Learned estimates of DFT results

Q: What does ML-r2SCAN+rVV10 give for a W2B(001)/t-ZrO2(100) junction (remark: this method failed a lab check)?
A: The work of separation is 2.16 J/m².

Q: What does ML-r2SCAN+rVV10 with HSE06 band edges give for the AgCl(100)/ScAlN2(110) [wurtzite (10-10)] heterojunction?
A: The valence offset (film less substrate) is -0.41 eV.

Task: estimate the ML-DFT-r2SCAN result for BaSi6 [#63].
Answer: bulk modulus 74 GPa

Task: estimate the ML-r2SCAN+rVV10 result for a stack of two TaFeSe3 monolayers (remark: this method failed a lab check).
Answer: work of separation 0.315 J/m²

Task: estimate the ML-DFT-r2SCAN result for V2CoIr [#123].
Answer: plasma frequency 5.20 eV

Q: What does ML-r2SCAN+rVV10 give for RuCd7As16(011) [#23]?
A: The surface energy is 0.64 J/m².

Task: estimate the ML-DFT-HSE06 result for GaTeSe3 [#157].
Answer: predicted band gap 0.00 eV

Q: What does ML-r2SCAN+rVV10 give for FeSc2TaS6 [#11]?
A: The predicted band gap is 0.00 eV.